Q: What does ML-DD-RSH-CAM give for Ti incorporated on the Ta sublattice in rhombohedral AgNaO6Ta2 (No. 166) (remark: further charges may be stable)?
A: The acceptor ionization energy (-1/0) is 1.34 eV.

Q: What does ML-DFT-r2SCAN give for Ca2Sc4Cu3O2 (I4/mmm)?
A: The formation enthalpy is -1.29 eV atom⁻¹.

Q: What does ML-r2SCAN+rVV10 give for aluminum barium oxide glass (Ba/(Al+Ba) = 0.15) (remark: a learned potential made the glass)?
A: The formation energy E_f is -3.25 eV atom⁻¹.

Task: estimate the ML-r2SCAN+rVV10 with HSE06 band edges result for rhombohedral Sr3P2O8(0001) covered by cubic RbCl(100).
Answer: valence band offset E_v(film) − E_v(substrate) -0.94 eV

Q: What does ML-DFT-HSE06 give for an O-site vacancy in orthorhombic Li2NaO4P (No. 31) (remark: further charges may be stable)?
A: The (0/+1) charge transition level above the VBM is 2.59 eV.

Task: estimate the ML-r2SCAN and r2SCAN+rVV10 result for monoclinic bismuth telluride (No. 11).
Answer: static k value 59.0

Q: What does ML-DFT-r2SCAN give for Gd3Si5 on GaN(10-10)?
A: The interfacial energy γ is 0.49 J/m^2.

Q: What does ML-r2SCAN+rVV10 with HSE06 band edges give for cubic CdS(110) covered by tetragonal TaP(101) (remark: this method failed a lab check)?
A: The φ_Bn is 0.06 eV.

Task: estimate the ML-r2SCAN with HSE06 band edges result for S vacancy in BaBi2Ge4S6 (Pbca) (in the growth that favours it most) (remark: further charges may be stable).
Answer: formation energy for E_F in the middle of the band gap 0.97 eV

Task: estimate the ML-r2SCAN and r2SCAN+rVV10 result for monoclinic Br12CsGe4K3 (No. 6).
Answer: static k value 19.0

Task: estimate the ML-r2SCAN+rVV10 result for indium zinc titanium gallium oxide glass (Zn/(In+Zn+Ti+Ga) = 0.21, Ti/(In+Zn+Ti+Ga) = 0.12, Ga/(In+Zn+Ti+Ga) = 0.06) (remark: a learned potential made the glass).
Answer: modulus of elasticity in tension 107 GPa

Task: estimate the ML-HSE06 + spin-orbit coupling result for In0.375Ga0.625As0.4375Sb0.5625/InAs on In0.125Al0.875Sb(001) (remark: this method failed a lab check).
Answer: conduction band offset E_c(second layer) − E_c(first layer) -0.34 eV